ML estimates for known or invented materials (not calculations):

ML-RPBE predicts that the (011) surface of SrIn2S2Se2 [Cccm] has a RPBE-calculated carbon adsorption energy ΔE_C* of 4.47 eV.
an ML model of the study of adsorption in HSE06+D4 (starting from r2SCAN's structures) gives a (001) slab of tetragonal Ni2CuZn4 [I4/mmm] an energy change on oxygen adsorption using the HSE06 hybrid functional with Grimme's D4 dispersion of 0.36 eV.
ML-DFT (r2SCAN) predicts that the (11-20) surface of Ca3Cu8Ga [R3m] has a meta-GGA (r2SCAN) adsorption energy for *H of -0.67 eV.
an ML model of the study of adsorption in HSE06 (starting from r2SCAN's structures) gives a (11-20) slab of hexagonal MgSe [P6_3mc] a H adsorption energy (HSE06) of 1.99 eV.
an ML model of the study of adsorption in HSE06+D4 (starting from r2SCAN's structures) gives a (110) slab of monoclinic Cu5PtAlSi2 [Pm] a HSE06-D4 adsorption energy of H2O of -0.71 eV.
ML-RPBE gives a (10-10) slab of trigonal Co4SbTe7 [P3m1] a RPBE-calculated hydrogen adsorption energy ΔE_H* of 0.02 eV.
ML-RPBE gives a (001) slab of monoclinic Sr2Ge2Se6 [P2_1/c] a RPBE-calculated carbon adsorption energy ΔE_C* of 4.55 eV.
an ML model of the study of adsorption in HSE06 (starting from r2SCAN's structures) gives a (001) slab of monoclinic Ce3SiSb5Pd14 [C2] a HSE06 adsorption energy of CH3 of 0.50 eV.